Values estimated by a neural network for real and hypothetical materials (not simulated directly):

At the ML-r²SCAN level, W$_3$MgK$_4$O$_{12}$ in No. 2 shows an electronic polarisability of 29.1 Å³ per formula unit. At the ML-r2SCAN+U+rVV10 and HSE06 level, C$_{10}$H$_{16}$CoN$_{10}$ in No. 2 shows an electronic polarisability of 32.4 Å³ per formula unit. According to ML-HSE, LiBO$_2$ in No. 9 has an electronic polarisability of 2.51 Å³ per formula unit. According to ML-r²SCAN, SrAg2GeS4 in I222 has an electronic polarisability of 27.4 Å³ per formula unit.